Machine-learning estimates for materials that may not exist (not calculations).

Formula & Space group & Case & Functional & Remark & Result \\
\hline
CdTe & P6$_{3}$mc & - & ML-r²SCAN+rVV10 & - & mean linear thermal expansion at 300 K 4.3 ppm/K \\
Sr$_{2}$P$_{2}$S$_{6}$ & P2$_{1}$/c & substitutional F on the S site, at the defect's most favorable μ limit & ML-r²SCAN with HSE06 band edges & further charges may be stable & formation energy with Fermi level in mid gap 1.40 eV \\
W6Mo5Cr & Pm & - & ML-DFT-r2SCAN & - & predicted band gap 0.00 eV \\
amorphous Ta79Al21 oxynitride with 37% N & - & - & ML-DFT-HSE06 & a learned potential made the glass & predicted gap with tail states 3.25 eV \\
Sn in the Co matrix (T = 650 K) & - & - & ML-DFT-r2SCAN & - & free energy of segregation to grain boundaries -0.64 eV \\
Se in the Rh matrix (T = 500 K) & - & - & ML-DFT-r2SCAN & - & free energy of segregation to grain boundaries -1.14 eV \\
AgScP$_{2}$Se$_{6}$ & P-31c & substitutional N on the Se site & ML-r²SCAN+rVV10 with HSE06 band edges & further charges may be stable & transition level above valence band (0/-1) 0.35 eV \\
AcAs & P63mc & - & ML-DFT-r2SCAN & - & static dielectric constant 16.9 \\
Zr$_{2}$MgP & P6$_{3}$/mmc & - & ML-r²SCAN, quasi-harmonic to first order & - & mean linear thermal expansion at 300 K by r2SCAN 8.9 10⁻⁶/K \\
Cmce BaSiN2(010) on P42/mnm MgF2(100), fit 2 & - & - & ML-r²SCAN+rVV10 & this method failed a lab check & work of separation 0.30 J/m² \\
NbPd$_{3}$ (112)/CuInS$_{2}$ (101) interface & - & - & ML-r²SCAN+rVV10 & this method failed a lab check & work of separation 1.95 J/m² \\
film of AlAs (110) on MgAl$_{2}$C$_{2}$ (10-11) & - & - & ML-r²SCAN+rVV10 with HSE06 band edges & - & valence offset (film less substrate) -0.51 eV \\
interface of ZnS$_{0.875}$Te$_{0.125}$ with ZnS$_{0.625}$Se$_{0.375}$ on Zn$_{0.9375}$Cd$_{0.0625}$S(110) & - & - & ML-HSE06+SOC & this method failed a lab check & hole barrier from the first layer into the second 0.21 eV \\
K$_{4}$ZnSeF$_{4}$ & I4/mmm & - & ML-GW (G0W0 from HSE06) & - & predicted band gap 4.53 eV \\
Cu2CSe3 & Cmc21 & - & ML-r²SCAN+rVV10 & - & formation energy 0.06 eV per atom \\
Pb(111) on VC(110) (rock salt structure) & - & - & ML-r²SCAN+rVV10 & this method failed a lab check & work of separation 2.03 J/m² \\
Fe$_{2}$W$_{3}$O$_{12}$(100) surface & Pbcn & - & ML-DFT-r2SCAN & - & ionization energy 8.11 eV \\
NaOH (001) [P4/nmm] with a Nb (110) overlayer & - & - & ML-r²SCAN+rVV10 with HSE06 band edges & this method failed a lab check & electron barrier 1.14 eV \\
CsK$_{2}$YNb$_{2}$O$_{8}$ & P-3 & - & ML-DFT-r2SCAN & - & electronic permittivity 3.01 \\
SrLaO$_{x}$N$_{y}$ glass (Sr:La = 97:3, O:N = 62:38) & - & - & ML-r²SCAN+rVV10 & a learned potential made the glass & Young's modulus 42.3 GPa \\
CaMn$_{2}$OTe$_{2}$ & Pmmn & - & ML-DFT-HSE06 & - & predicted band gap 2.30 eV \\
Ti4In2N & I41/amd & In and Ti on each other's sites, charge: 0 & ML-DFT-r2SCAN & - & energy to exchange two nearby atoms 2.28 eV \\
Na$_{2}$ScBiMo$_{4}$O$_{12}$ & Fm-3m & - & ML-DFT-r2SCAN & - & phonon-limited resistivity at 300 K 40.1 μΩ cm \\
ordered Cd$_{0.5}$Mg$_{0.5}$Te & I-42d & substitutional P on the Te site & an ML model of the study of a defect (r²SCAN+rVV10, against HSE06's band edges, with one trapped carrier's self-interaction removed) & further charges may be stable & defect's formation energy in mid-gap, under the growth that favours it 0.64 eV \\
La$_{2}$GeS & I4$_{1}$/amd & - & ML-r²SCAN, quasi-harmonic to first order & - & mean linear thermal expansion at 300 K by r2SCAN 10.7 10⁻⁶/K \\
W$_{3}$Se$_{5}$S & Cc & - & ML-DFT-r2SCAN & - & electronic permittivity 11.6 \\
Cr2PtO8 & P-3m1 & - & ML-r²SCAN+rVV10 & - & electron effective mass 1.68 electron masses \\
Rb$_{4}$BaRa$_{3}$As$_{4}$O$_{12}$ & R3 & - & ML-DFT-r2SCAN & - & predicted band gap 3.82 eV \\
AgCoO$_{3}$(01-12) surface & R-3 & from the bulk band edges & ML-DFT-HSE06 & - & ionization energy 6.83 eV \\
Cu$_{5}$BeTe$_{8}$Cl$_{8}$ & R-3m & - & ML-DFT-r2SCAN & - & shear modulus 8.2 GPa \\
Ag$_{2}$CdGeO$_{4}$ & Pc & temperature: 300 & ML-DFT-r2SCAN & - & mean lattice thermal conductivity with one isotope of each element at 300 K by the Boltzmann equation in r2SCAN 0.51 W/(m K) \\
B$_{0.08}$Se$_{0.92}$ glass & - & - & ML-r²SCAN with HSE06's shift & a learned potential made the glass; this method failed a lab check & predicted Tauc gap 1.52 eV \\